# Neural-network predictions for possibly hypothetical materials (not calculations)

ML-r²SCAN gives AgAu$_{2}$ZnIn (I-4m2) a single-crystal elastic constant C66 of 25.2 GPa.

ML-r²SCAN predicts that Mn$_{5}$BeCd$_{4}$Te$_{3}$Se$_{7}$ (P1) (calculated at 300 K) has a median speed of heat-carrying phonons of 1.72 km/s.

ML-r2SCAN+rVV10 shifted to the HSE06 gap gives C$_{14}$H$_{8}$Br$_{2}$N$_{2}$O$_{2}$Re (P-1) an estimated optical absorption onset relative to E$_{g}$ of 0.055 eV.

ML-r2SCAN+rVV10 gives CaIrSe3 (P21/m) an interband contribution to ε$_{2}$ at 1 eV of 6.8.

ML-r²SCAN predicts that Cr$_{4}$Se$_{3}$S$_{3}$ (C2/c) has a band gap E$_{g}$ neglecting spin-orbit coupling (r2SCAN) of 0.51 eV.

ML-HSE06 with spin–orbit coupling gives the zinc telluride/Hg$_{0.25}$Zn$_{0.5}$Cd$_{0.25}$S interface, pseudomorphic on Si$_{0.375}$Ge$_{0.625}$(001) an estimated bandgap of ZnTe of 1.46 eV.

ML-r2SCAN+rVV10 predicts that Ti4CTe5 (C2/m) has an estimated band gap with SOC of 0.00 eV.

ML-r2SCAN+rVV10 predicts that Sn$_{3}$Sb$_{4}$ (R3m) has a root mean square (RMS) electron velocity on the Fermi surface of 5.54 ×10⁵ m/s.

ML-r²SCAN predicts that cobalt aluminate (CoAl$_{2}$O$_{4}$) (Ama2) has a zone-center wavenumber ν$_{LO}$ of the highest longitudinal mode of 894 1/cm.

ML-r²SCAN predicts that Ac$_{3}$Ag$_{3}$Bi$_{4}$ (I-43d) has a density of states effective mass of holes of 3.67 m0.

ML-r²SCAN gives Ba$_{2}$MgSn$_{3}$ (Cm) a single-crystal elastic constant C11 of 62 GPa.

ML-r2SCAN+U gives Ag$_{2}$W$_{3}$O(VO$_{4}$)(V$_{2}$O$_{7}$)$_{2}$ (P2$_{1}$/m) a ΔE to next CB (same spin) of 0.01 eV.